Formula & Space group & Case & Theory & Remark & Result \\
\hline
BaMoO$_4$(101)/tetragonal BaTiO$_3$(210), lattice match 2 & - & - & ML-r²SCAN+rVV10 & this method failed a lab check & work of separation 1.13 J/m² \\
K$_2$Nb$_4$O$_{11}$ & C2/c, No. 15 & - & ML-DFT-r2SCAN & - & electronic permittivity 4.85 \\
ScSbF$_8$ & C2/m, No. 12 & - & ML-DFT-r2SCAN & - & electronic permittivity by r2SCAN 2.16 \\
Rh$_2$Ge/InAs(100) Schottky contact & - & - & ML-DFT-r2SCAN & - & interface energy 0.77 J/m² \\
AuNiSi$_6$ & C2/m, No. 12 & - & ML-DFT-r2SCAN & - & predicted band gap 0.00 eV \\
BaSe$_3$ (barium triselenide) & P$\bar{4}$2$_1$m, No. 113 & F$_{\mathrm{Se}}$ & ML-DFT-HSE06 & further charges may be stable & transition level above valence band (+1/0) 0.43 eV \\
Sr$_3$MgBr$_8$ & C222, No. 21 & V$_{\mathrm{Mg}}$ & ML-r²SCAN+rVV10 with HSE06 band edges & further charges may be stable & transition level above valence band (0/-1) 1.54 eV \\
ZrPdGe & F$\bar{4}$3m, No. 216 & (100) surface, from the bulk band edges & ML-DFT-HSE06 & - & ionization energy 4.44 eV \\
non-crystalline Si$_{0.68}$Sr$_{0.32}$O$_x$N$_y$ (N/(N+O) = 0.5) & - & - & ML-r²SCAN with HSE06's shift & a learned potential made the glass; this method failed a lab check & predicted Tauc gap 4.71 eV \\
MgMn$_2$O$_4$ (magnesium manganite) & P2$_1$, No. 4 & V$_{\mathrm{Mg}}$ migration, ion charge: 2, path: the easiest & ML-HSE06 on a learned potential's paths & - & migration barrier 0.91 eV \\
As$_2$ScSi & Pnma, No. 62 & - & ML-DFT-r2SCAN & - & phonon-limited resistivity at 300 K 43.4 μΩ cm \\
Co2NbGa & Fm-3m & - & ML-r²SCAN+rVV10 & - & plasma frequency 3.08 eV \\
KBiS$_2$O$_8$ & P$\bar{3}$, No. 147 & - & ML-DFT-r2SCAN & without LO-TO splitting & top optical phonon 1248 cm-1 \\
Ca$_3$ScGa$_8$Ir$_2$Pd & P3m1, No. 156 & - & ML-DFT-r2SCAN & - & predicted band gap 0.00 eV \\
SbON & I4$_1$md, No. 109 & - & ML-DFT-r2SCAN & - & mean electron mass 0.31 m_e \\
Ir in Ti at 800 K & - & - & ML-DFT-r2SCAN & - & free energy of segregation to grain boundaries -0.53 eV \\
Ta35B24Ir16Pt5 & Pmmm & - & ML-DFT-r2SCAN & - & bulk modulus 299 GPa \\
LiCdScF6 & P-31c & - & ML-r²SCAN+U & without LO-TO splitting & top optical phonon 570 cm-1 \\
non-crystalline SrO-SiO$_2$-La$_2$O$_3$ (25.3 mol% SiO$_2$ and 5.3 mol% La$_2$O$_3$, balance SrO) & - & - & ML-DFT-HSE06 & a learned potential made the glass & predicted gap with tail states 4.58 eV \\
BaS3O10 & P21/c & - & ML-DFT-r2SCAN & - & bulk modulus 24.1 GPa \\
Np$_2$Tc$_3$Nb$_4$ & P2$_1$/c, No. 14 & - & ML-DFT-r2SCAN & - & predicted band gap 0.00 eV \\
monolayer GeSe on NbC(100) & - & - & ML-r²SCAN+rVV10 with HSE06 band edges & this method failed a lab check & electron barrier 0.49 eV \\
MgCdZn$_2$Se$_4$ & I$\bar{4}$2m, No. 121 & In$_{\mathrm{Cd}}$, in the growth that favours it most & ML-r²SCAN+rVV10 with HSE06 band edges & further charges may be stable & formation energy with Fermi level in mid gap -0.19 eV \\
InAlP (In fraction 0.5)/In$_{0.3125}$Ga$_{0.6875}$As$_{0.125}$P$_{0.875}$ interface, coherently strained to (001)-oriented GaAs & - & - & ML-HSE06+SOC & this method failed a lab check & hole barrier from the first layer into the second -0.40 eV \\
VNi$_2$/GaN(10$\bar{1}$0) Schottky contact & - & - & ML-r²SCAN with HSE06 band edges & this method failed a lab check & electron barrier 0.77 eV \\
Si$_{0.875}$Ge$_{0.0625}$Sn$_{0.0625}$/Zn$_{0.875}$Mg$_{0.125}$S$_{0.1875}$Se$_{0.8125}$ interface, coherently strained to (001)-oriented Si$_{0.03}$Ge$_{0.97}$ & - & - & ML-HSE06+SOC & this method failed a lab check & hole barrier from the first layer into the second 1.10 eV \\
MgMnGe$_2$B$_2$ & P4, No. 75 & - & ML-DFT-r2SCAN & - & bulk modulus 101 GPa \\
Pd(001)/litharge-structured SnO(001) interface & - & - & ML-r²SCAN+rVV10 with HSE06 band edges & - & electron barrier 0.01 eV \\
amorphous La68B32 oxide & - & - & ML-DFT-r2SCAN & a learned potential made the glass & static dielectric constant 19.9 \\
non-crystalline Ta$_2$O$_5$-TiO$_2$ (41.3 mol% TiO$_2$, balance Ta$_2$O$_5$) & - & - & ML-r²SCAN with HSE06's shift & a learned potential made the glass; this method failed a lab check & predicted Tauc gap 4.38 eV \\
Pt$_3$Te$_2$ & R32, No. 155 & (10$\bar{1}$1) surface & ML-RPBE & - & adsorption energy of OH by RPBE 0.90 eV \\
Rb2LaAlSe4 & P2/m & - & ML-r²SCAN+rVV10 & - & hole mass 1.08 m_e \\